Crystal, Symmetry, Case, Theory, Remark, Result
Fe5 Ga3, "Cmmm, No. 65", (100) facet, ML-r2SCAN, -, surface energy 1.66 J/m²
ErZn12 deposited on ZnO (0001), -, -, ML-r²SCAN with HSE06 band edges, this method failed a lab check; 4f levels left out, electron barrier height -0.63 eV